Surrogate-model predictions

surrogate r2SCAN+rVV10 run on fcc nickel(100)/pyrochlore bismuth iridate (100) interface finished: ideal work of separation = 2.02 J m⁻²
surrogate r2SCAN+rVV10 run on Im-3m Na(111) on Pm-3m CoGa(111) finished: ideal work of separation = 1.5 J m⁻²
surrogate r2SCAN+rVV10 run on Fm-3m NaI(110) on F-43m InSb(100) finished: ideal work of separation = 0.37 J m⁻²
surrogate r2SCAN+rVV10 run on monoclinic Pd5B2(201)/cubic strontium chloride (111) interface (remark: this method failed a lab check: work of separation) finished: ideal work of separation = 0.63 J m⁻²
surrogate r2SCAN+rVV10 run on tetragonal zirconia-type hafnium oxide (101)–Pt3Sn(111) interface (remark: this method failed a lab check: a work of adhesion's change between two substrates) finished: ideal work of separation = 0.94 J m⁻²
surrogate r2SCAN+rVV10 run on Im-3m Fe(111) on Fm-3m Pd(110) finished: ideal work of separation = 4.02 J m⁻²
surrogate r2SCAN+rVV10 run on rhombohedral PdCoO2(0001)/cubic manganese sulfide (100) interface (remark: this method failed a lab check: work of separation) finished: ideal work of separation = 2.65 J m⁻²
surrogate r2SCAN+rVV10 run on Fd-3m LuIr2(100) on Fd-3m YNi2(100) finished: ideal work of separation = 5.23 J m⁻²
surrogate r2SCAN+rVV10 run on hexagonal titanium(10-10)/tetragonal Ti5Te4(100) interface finished: ideal work of separation = 1.94 J m⁻²
surrogate r2SCAN+rVV10 run on cubic scandium monosulfide (100)/orthorhombic strontium stannate (010) interface (remark: this method failed a lab check: work of separation) finished: ideal work of separation = 2.52 J m⁻²
surrogate r2SCAN+rVV10 run on fcc thorium(111)/C15 ScNi2(111) interface finished: ideal work of separation = 3.65 J m⁻²
surrogate r2SCAN+rVV10 run on cubic scandium monosulfide (100)/cubic titanium carbide (100) interface finished: ideal work of separation = 1.32 J m⁻²